Estimated by a model fitted to DFT

ML-estimated r²SCAN+rVV10 run on Fm-3m VN(100) on R-3m BaGeF6(01-12) (remark: this method failed a lab check: work of separation) finished: interface separation energy = 0.73 J m-2
ML-estimated r²SCAN+rVV10 run on Sc(0001) on Ti-terminated Ti2SnC(0001) (remark: this method has passed no lab check, and failed one on pairs that react) finished: work of interfacial separation per unit area = 3.38 J m-2
ML-estimated r²SCAN+rVV10 run on Ag3Sn(001) (Pmmn)/WTe2(001) (Pmn21) interface finished: interface separation energy = 0.64 J m-2
ML-estimated r²SCAN+rVV10 run on Cr2AlC(0001) (P63/mmc)/LiF(100) (Fm-3m) interface (remark: this method failed a lab check: work of separation) finished: interface separation energy = 0.37 J m-2
ML-estimated r²SCAN+rVV10 run on NbPd3(101) (I4/mmm)/SrS2(112) (I4/mcm) interface (remark: this method failed a lab check: work of separation) finished: interface separation energy = 2.74 J m-2
ML-estimated r²SCAN+rVV10 run on Cu(001) on Mo5Si3(101) (remark: this method has passed no lab check, and failed one on pairs that react) finished: work of interfacial separation per unit area = 3.57 J m-2
ML-estimated r²SCAN+rVV10 run on Ti2GaN(0001) (P63/mmc)/MoO2(100) (P42/mnm) interface finished: interface separation energy = 4.73 J m-2
ML-estimated r²SCAN+rVV10 run on Ibam Ti6Ge5(011) on P63/mmc Zr2InN(10-10) finished: interface separation energy = 2.31 J m-2